Estimates, from a fitted model

# ML-estimated volume per atom [Å³/atom]; ML-estimated temperature of fusion [K]; ML-estimated highest optical phonon frequency [cm⁻¹]; ML-estimated thermal conductivity [W/mK]
H₂C₂Cl (space group No. 2) 12.8, 335, 3300, 2.5
H3GaN2 (space group P42/mnm) 9.8, 759, 3090, 11
In₂Fe₂Ba₄Pr₂O₁₃ 14.9, 1879, 653, 2.3
Ba2Al0.92Ge0.08S6 26, 1287, 541, 1.2
CrSrSeO₅F 13.3, 1486, 895, 2.0
Ir₄Cd₃CaO₁₂ 11.7, 1532, 662, 3.1
Ru₂Ca₃LiO₉ 11.5, 1571, 767, 2.7
H₃₀Rh₂PtN₁₀Cl₁₀ 11.3, 505, 2727, 1.8